Rough figures, taken from calculations and perturbed at random.

Method: approximate r2SCAN+rVV10 with HSE06 band edges; property: p-type SBH; structure: WO3(001) (P4/nmm) contacted by ZrMo2(100) (Fd-3m) (remark: this method failed a lab check: a barrier's change between two metals on one substrate); value: 2.20 eV.
Within approximate r2SCAN+rVV10 with HSE06 band edges, the conduction-band offset (top layer minus the bottom layer) for a Ca(OH)2/MoS2 van der Waals heterostructure comes to 2.78 eV.
Turning to substitutional Sb at Ge site 6, coordinated by 5 Ti, 1 Ge and 1 Si, on the film side of the a-Ti0.50(Si,Ge)0.50/Si0.5Ge0.5 interface (wide sample 4), the approximate HSE06 + spin-orbit coupling ΔE_seg (bulk reference) amounts to -0.8 eV.
For a pair made of a missing C atom and a missing C atom in 4H-SiC, the (2+/1+) double donor level above the valence band at the approximate HSE06 hybrid DFT level of theory is about 1.06 eV.
For the P dopant occupying Si site 9 in the film of an a-Ti0.50(Si,Ge)0.50-on-Si0.5Ge0.5 contact (coordination 4 Ti + 1 Ge + 1 Si, sample 6), the ΔE_seg (bulk reference) at the approximate HSE06 + spin-orbit coupling level of theory is about -1.52 eV.
In the approximate HSE06 hybrid DFT description of a pair made of F on the Te site and a missing Cd atom in zinc-blende CdTe (F-43m), the metastable (1+/0) donor level above the valence band is 0.28 eV.
For a system consisting of Ta migration by the vacancy mechanism in Au (Fm-3m, fcc, on Au's site, paired with a vacancy of Au), the approximate r2SCAN meta-GGA impurity-vacancy binding energy (positive for attraction) is 0.1 eV.
We report the approximate r2SCAN meta-GGA (3+/1+) transition level above the valence band for a pair made of C on the O site and an interstitial H atom in ordered Hf0.5Zr0.5O2 (Pc, ordered arrangement of the alloy atoms) as about 2.36 eV.
